{"formula": "amorphous Zr68Nb32 oxide", "xc": "ML-r2SCAN+rVV10", "remark": "a learned potential made the glass", "Young's modulus E [GPa]": 120}
{"formula": "amorphous tantalum hafnium silicon titanium oxide (Ta₀.₃₅Hf₀.₂₅Si₀.₂₁Ti₀.₁₉O₂.₁₇₅)", "xc": "ML-r2SCAN+rVV10", "remark": "a learned potential made the glass", "Young's modulus E [GPa]": 96}
{"formula": "amorphous Si-N-O (25 at.% N and 10 at.% O, balance Si, mass density 2.220 g cm⁻³)", "xc": "ML-r2SCAN+rVV10", "remark": "a learned potential made the glass", "Young's modulus E [GPa]": 114}
{"formula": "amorphous indium germanium oxide (In₀.₅₈Ge₀.₄₂O₁.₇₁)", "xc": "ML-r2SCAN+rVV10", "remark": "a learned potential made the glass", "Young's modulus E [GPa]": 94}
{"formula": "amorphous C:H (24 at.% H, mass density 2.452 g cm⁻³)", "xc": "ML-r2SCAN+rVV10", "remark": "a learned potential made the glass", "Young's modulus E [GPa]": 363}
{"formula": "amorphous Fe-B-Co (19 at.% B and 3 at.% Co, balance Fe)", "xc": "ML-DFT-r2SCAN", "remark": "a learned potential made the glass; the modulus is about 15% above a fully relaxed glass's", "Young's modulus E [GPa]": 173}
{"formula": "amorphous S-Se-Ga-Si (27 at.% Se, 17 at.% Ga and 13 at.% Si, balance S)", "xc": "ML-r2SCAN+rVV10", "remark": "a learned potential made the glass", "Young's modulus E [GPa]": 19}
{"formula": "amorphous Nb-Te-Sb (43 at.% Te and 6 at.% Sb, balance Nb)", "xc": "ML-r2SCAN+rVV10", "remark": "a learned potential made the glass", "Young's modulus E [GPa]": 52}